Surrogate-model predictions

W (110) [Im-3m] on top of rhombohedral B6O (0001) by estimated r2SCAN+rVV10 (remark: this method failed a lab check: work of separation) -> interface separation energy 4.13 J/m2
cubic TaC (100) on top of cubic ThN (111) by estimated r2SCAN+rVV10 -> interface separation energy 2.79 J/m2
tetragonal TiAl (110) on top of cubic PdGa (110) by estimated r2SCAN+rVV10 -> interface separation energy 3.02 J/m2
hexagonal Hf2S (10-10) on top of hexagonal WSe2 (0001) by estimated r2SCAN+rVV10 (remark: this method failed a lab check: work of separation) -> interface separation energy 0.31 J/m2
rhombohedral Sb2TeSe2 (0001) on top of HfO2 (100) [Pca21] by estimated r2SCAN+rVV10 -> interface separation energy 0.33 J/m2
Al (001)/ZrN (001) (rock salt type) by estimated r2SCAN+rVV10 (remark: this method has passed no lab check, and failed one on pairs that react) -> work of interfacial separation per unit area 1.84 J/m2
cubic Mo (100) on top of SiC (110) [F-43m] by estimated r2SCAN+rVV10 (remark: this method failed a lab check: work of separation) -> interface separation energy 4.03 J/m2
Cd (0001)/CaSnO3 (001) (orthorhombic perovskite type) by estimated r2SCAN+rVV10 (remark: this method failed a lab check: a work of adhesion's change between two substrates) -> work of interfacial separation per unit area 0.81 J/m2
P4/nmm BiOCl(001) on F-43m TiNiSn(100) by estimated r2SCAN+rVV10 -> interface separation energy 0.6 J/m2
P-3m1 Pr2O2S(01-11) on P63mc ZnO(11-20) by estimated r2SCAN+rVV10 -> interface separation energy 1.26 J/m2
Im-3m Ta(111) on I4122 CdAs2(100) by estimated r2SCAN+rVV10 (remark: this method failed a lab check: work of separation) -> interface separation energy 3.28 J/m2
TiSi2 (111) [Fddd] on top of hexagonal Sc5Si3 (10-10) by estimated r2SCAN+rVV10 -> interface separation energy 3.08 J/m2
tetragonal Sr2Nb5O9 (001) on top of hexagonal PdTe (0001) by estimated r2SCAN+rVV10 -> interface separation energy 1.21 J/m2
cubic La (110) on top of hexagonal AlN (11-20) by estimated r2SCAN+rVV10 (remark: this method failed a lab check: work of separation) -> interface separation energy 1.97 J/m2
tetragonal MnIr (112) on top of trigonal CaZn2P2 (0001) by estimated r2SCAN+rVV10 (remark: this method failed a lab check: work of separation) -> interface separation energy 2.47 J/m2
tetragonal Zr5Te4 (100) on top of cubic PtSn2 (111) by estimated r2SCAN+rVV10 -> interface separation energy 0.62 J/m2
cubic NiAl (111) on top of orthorhombic RuAl2 (001) by estimated r2SCAN+rVV10 (remark: this method failed a lab check: work of separation) -> interface separation energy 3.4 J/m2
Pm-3m YZn(111) on Fd-3m TiW(111) [bcc (111)] by estimated r2SCAN+rVV10 -> interface separation energy 3.43 J/m2
Pm-3m HfIr3(100) on P63/mmc WSe2(0001) by estimated r2SCAN+rVV10 (remark: this method failed a lab check: work of separation) -> interface separation energy 1.63 J/m2
orthorhombic Ag3Sn (100) on top of trigonal Ag2BaS2 (0001) by estimated r2SCAN+rVV10 (remark: this method failed a lab check: work of separation) -> interface separation energy 0.97 J/m2
tetragonal CaHI (001) on top of rhombohedral Sr3V2O8 (0001) by estimated r2SCAN+rVV10 -> interface separation energy 0.25 J/m2
cubic Mo3Ga (100) on top of cubic LaPb3 (100) by estimated r2SCAN+rVV10 -> interface separation energy 2.78 J/m2
Na (110)/RuB2 (210) (ruthenium diboride type) by estimated r2SCAN+rVV10 (remark: this method has passed no lab check, and failed one on pairs that react) -> work of interfacial separation per unit area 1.76 J/m2
orthorhombic YCuS2 (100) on top of trigonal La2O2S (01-11) by estimated r2SCAN+rVV10 -> interface separation energy 0.76 J/m2